Estimates from a network trained on simulations for materials that may not exist (not calculations):

ML-r²SCAN+rVV10 with HSE06 band edges run on tetragonal LaSF(001)/cubic ZnSe(100) heterostructure finished: ΔEv (LaSF relative to ZnSe) = -1.6 eV
ML-r2SCAN run on Zr6HO2 (P42/mnm), (211) surface finished: γ_surf = 1.8 J/m²
ML-r²SCAN+U run on La2MnTi3O10 (I-4m2) finished: electron effective mass = 0.7 m_e
ML-r²SCAN with hybrid band edges run on Zn₀.₉Zr₀.₁O₁.₁ on top of 1L-MoS₂ (remark: a learned potential made the glass; this method failed a lab check) finished: conduction band offset (Zn₀.₉Zr₀.₁O₁.₁ relative to MoS₂) = 0.8 eV
ML-r²SCAN+rVV10 run on a-Hf₀.₇₇Si₀.₁₇Bi₀.₀₆O₁.₉₇ (remark: a learned potential made the glass) finished: formation energy per atom = -3.5 eV atom⁻¹
ML-r2SCAN run on tetragonal Ce₄Ga₅Co₆Pt₅ (I4mm) finished: bulk modulus B = 122 GPa
ML-r2SCAN run on tetragonal Ga₂SbSe(211) slab (P4/mmm) finished: E_vac − EF = 4.7 eV
ML-r2SCAN run on orthorhombic Th₄Ge₃Bi(110) slab (Cmmm) finished: E_vac − EF = 4.1 eV